Machine-learning estimates, not calculations

We ran ML-estimated HSE06 on the nearest-neighbour configuration of the As_N substitutional defect and an empty N lattice site in wurtzite AlN in P63mc (remark: shallow levels aren't counted) and found that its ε(+1/0) referenced to the valence band edge is 3.91 eV.
We ran surrogate HSE06 on a complex of La occupying one Zr site and a single P atom replacing O at nearest-neighbour separation in monoclinic ZrO2 (remark: shallow levels aren't counted) and found that its ε(+2/+1) referenced to the valence band edge is 2.65 eV.
When a nearest-neighbor pair of a P atom occupying a Ge site and Li on the Ge site in Ge-I is calculated with surrogate HSE06 (remark: shallow levels aren't counted), the transition level above valence band (0/-2) is 0.3 eV.
We ran estimated HSE06 on the Ge_Ga-Hf_Ga pair in wurtzite GaN in P63mc (remark: shallow levels aren't counted) and found that its position of the +2/0 level above the VBM is 3.19 eV.
When one O atom in place of a host Zr atom as a nearest neighbour of In at a site normally held by Zr in HfZrO4 in Pc (an ordered alloy) is calculated with estimated HSE06 (remark: shallow levels aren't counted), the ε(0/-1) − E_V is 1.58 eV.
When P occupying one O site immediately neighbouring K at a site normally held by Si in orthorhombic Si2N2O is calculated with ML-estimated HSE06 (remark: shallow levels aren't counted), the energy of the -2/-4 transition above the valence band top is 4.63 eV.
When a single Zn atom replacing Ca immediately neighbouring Cl at an interstitial site in fluorite CaF2 is calculated with estimated HSE06 (remark: shallow levels aren't counted), the thermodynamic +3/+2 level above the valence band is 0.3 eV.
We ran ML-estimated HSE06 on Mg occupying one Zn site immediately neighbouring interstitial Fe in zinc-blende ZnS in F-43m (remark: shallow levels aren't counted) and found that its thermodynamic +2/+1 level above the valence band is 0.84 eV.
We ran estimated HSE06 on the Mg vacancy next to an O vacancy in MgO in Fm-3m (remark: shallow levels aren't counted) and found that its transition level above valence band (-1/-2) is 5.05 eV.
We ran ML-HSE06 on substitutional Au on the Si site next to the O_i defect in SiGe, ordered as zinc blende (the real alloy is random) (remark: shallow levels aren't counted) and found that its energy of the 0/-1 transition above the valence band top is 0.36 eV.
When Cu on Hf's site next to Cu on Hf's site in polar orthorhombic HfO2 in Pca21 is calculated with estimated HSE06 (remark: shallow levels aren't counted), the ε(-4/-5) referenced to the valence band edge is 3.5 eV.
We ran ML-estimated HSE06 on the nearest-neighbour configuration of Te on the O sublattice and the Hf-on-In substitution in bixbyite In2O3 (remark: shallow levels aren't counted) and found that its transition level for +5/+3 relative to the VBM is 0.5 eV.
We ran ML-estimated HSE06 on beryllium at an aluminum site next to magnesium in place of one aluminum atom in θ-Al2O3 (remark: shallow levels aren't counted) and found that its (0/-1) level measured from the valence band maximum is 1.01 eV.
When substitutional Fe on the Si site and the Mn_Si substitutional defect side by side in beta-Si3N4 is calculated with ML-predicted HSE06 (remark: shallow levels aren't counted), the thermodynamic -3/-4 level above the valence band is 4.98 eV.
We ran ML-HSE06 on Sc substituting for Si next to a vacancy on the Si site in zircon, ZrSiO4 (remark: shallow levels aren't counted) and found that its energy of the -1/-2 transition above the valence band top is 2.6 eV.
When a single Au atom replacing C paired with interstitial Fe at nearest-neighbour distance in 4H-SiC is calculated with ML-HSE06 (remark: shallow levels aren't counted), the (+1/0) level measured from the valence band maximum is 1.27 eV.
We ran estimated HSE06 on P in place of one O atom beside Lu at a Ge site in rutile GeO2 (remark: shallow levels aren't counted) and found that its transition level for 0/-1 relative to the VBM is 2.1 eV.
When Sc on the Ti sublattice and substitutional Se on the O site on neighbouring sites in tetragonal SrTiO3 in I4/mcm is calculated with surrogate HSE06 (remark: shallow levels aren't counted), the position of the +5/+3 level above the VBM is 0.71 eV.
We ran ML-estimated HSE06 on a single P atom replacing Se as a nearest neighbour of the In_W substitutional defect in bulk 2H-WSe2 (remark: shallow levels aren't counted) and found that its transition level for -2/-3 relative to the VBM is 1.18 eV.
We ran estimated HSE06 on Au substituting for Si as a nearest neighbour of the Sn-on-Si substitution in c-Si (remark: shallow levels aren't counted) and found that its thermodynamic 0/-1 level above the valence band is 0.67 eV.
We ran ML-HSE06 on the Ga_P substitutional defect paired with a vacancy left by a missing P atom at nearest-neighbour distance in zinc-blende InP in F-43m (remark: shallow levels aren't counted) and found that its E(+1/0) − E_VBM is 0.74 eV.
When Cl on As's site next to interstitial H in cubic BAs in F-43m is calculated with surrogate HSE06 (remark: shallow levels aren't counted), the transition level above valence band (+1/0) is 1.24 eV.
When Zn on O's site next to Zr on Zn's site in wurtzite ZnO is calculated with estimated HSE06 (remark: shallow levels aren't counted), the +6/+4 level relative to the VBM is 0.42 eV.
We ran surrogate HSE06 on a single Be interstitial as a nearest neighbour of substitutional Ge on the Ga site in β-Ga2O3 (remark: shallow levels aren't counted) and found that its +3/+1 charge-state transition energy above the VBM is 3.61 eV.
We ran estimated HSE06 on the nearest-neighbour pair of the Zn-on-Si substitution and C at a site normally held by O in α-quartz SiO2 (remark: shallow levels aren't counted) and found that its thermodynamic 0/-1 level above the valence band is 4.32 eV.
When substitutional Sn on the Zn site with F on the Se sublattice as its nearest neighbour in zinc-blende ZnSe is calculated with ML-predicted HSE06 (remark: shallow levels aren't counted), the transition level above valence band (+1/-1) is 2.17 eV.
We ran estimated HSE06 on the Sb_La-Mn_i pair in A-La2O3 (remark: shallow levels aren't counted) and found that its ε(+3/+1) above the valence band maximum is 2.71 eV.
We ran surrogate HSE06 on a Mn_i interstitial beside phosphorus in place of one carbon atom in diamond (C) (remark: shallow levels aren't counted) and found that its transition level above valence band (+2/+1) is 2.47 eV.
We ran surrogate HSE06 on Ca on La's site next to Zn on Al's site in rhombohedral LaAlO3 in R-3c (remark: shallow levels aren't counted) and found that its position of the 0/-1 level above the VBM is 0.67 eV.
When Al occupying one Mo site in the first coordination shell of interstitial N in 2H-MoS2 in P63/mmc is calculated with ML-HSE06 (remark: shallow levels aren't counted), the position of the 0/-1 level above the VBM is 0.2 eV.
When the 1NN complex of a single As atom replacing O with one As atom in place of a host O atom in wurtzite BeO in P63mc is calculated with estimated HSE06 (remark: shallow levels aren't counted), the location of ε(+1/0) above the valence band edge is 3.27 eV.